Estimated by a model fitted to DFT

We ran estimated r²SCAN+rVV10 on orthorhombic antimony trisulfide (100) on a tetragonal CaGeN₂(001) substrate and found that its ideal work of separation (W_sep) is 0.85 J m-2.
When rhombohedral Ti₈C₅(0001) on a tetragonal protactinium(110) substrate is calculated with estimated r²SCAN+rVV10, the ideal work of separation (W_sep) is 4.31 J m-2.
We ran estimated r²SCAN+rVV10 on cubic zinc selenide (111)B on a rhombohedral KTbS₂(0001) substrate and found that its ideal work of separation (W_sep) is 0.74 J m-2.
We ran estimated r²SCAN+rVV10 on Pm-3m HfIr3(111) on Pm-3m LaMg(111) and found that its ideal work of separation (W_sep) is 3.77 J m-2.